Estimated by a model fitted to DFT

ML-predicted r2SCAN+rVV10 run on P63/mcm Y5Si3 (10-10)/P4/mmm BaNb4O6 (100) finished: work of separation = 2.54 J/m²
ML-predicted r2SCAN+rVV10 run on P-6m2 NbN (10-12)/R-3m B6As (10-11) (remark: this method failed a lab check: work of separation) finished: work of separation = 3.21 J/m²
ML-predicted r2SCAN+rVV10 run on P21/m ZrTe3 (001)/Fm-3m NaCl (100) (remark: this method failed a lab check: work of separation) finished: work of separation = 0.22 J/m²
ML-predicted r2SCAN+rVV10 run on Pm-3m FeNi3 (111)/I4/mmm In (101) finished: work of separation = 2.52 J/m²
ML-predicted r2SCAN+rVV10 run on R-3m Ba2PCl (10-14)/R-3m NaScO2 (10-14) finished: work of separation = 0.51 J/m²
ML-predicted r2SCAN+rVV10 run on P63/mmc La (0001)/Pbcn MgNb2O6 (100) (remark: this method failed a lab check: work of separation) finished: work of separation = 1.57 J/m²
ML-predicted r2SCAN+rVV10 run on Fm-3m BaO(100) on Pm-3m KZnF3(100) finished: work of separation = 2.25 J/m²
ML-predicted r2SCAN+rVV10 run on I-4 Ni3P (110)/F-43m ScNiSb (100) (remark: this method failed a lab check: work of separation) finished: work of separation = 2.43 J/m²
ML-predicted r2SCAN+rVV10 run on Pm-3m LaPd3 (100)/Pnnm PtGe2 (010) finished: work of separation = 3.05 J/m²
ML-predicted r2SCAN+rVV10 run on P6/mmm HfB2 (0001)/P63/mmc Ru (10-10) finished: work of separation = 6.06 J/m²
ML-predicted r2SCAN+rVV10 run on Fm-3m LaTe (100)/Pm-3m NdCd (111) finished: work of separation = 1.2 J/m²
ML-predicted r2SCAN+rVV10 run on Ta(110) on In2O3(01−12) (corundum structure) (remark: this method failed a lab check: a work of adhesion's change between two substrates) finished: work of separation = 3.67 J/m²
ML-predicted r2SCAN+rVV10 run on Pnma PdGe (111)/Fm-3m PaN (100) finished: work of separation = 2.45 J/m²
ML-predicted r2SCAN+rVV10 run on P-3m1 Ta2C (01-11)/P63mc GaN (0001)B (remark: this method failed a lab check: work of separation) finished: work of separation = 2.86 J/m²
ML-predicted r2SCAN+rVV10 run on film of AgMg (110) on Sc2Si2O7 (110) (remark: this method failed a lab check: a work of adhesion's change between two substrates) finished: work of separation = 0.94 J/m²
ML-predicted r2SCAN+rVV10 run on P63/mmc NbSe2 (0001)/R-3m Bi (01-15) finished: work of separation = 0.47 J/m²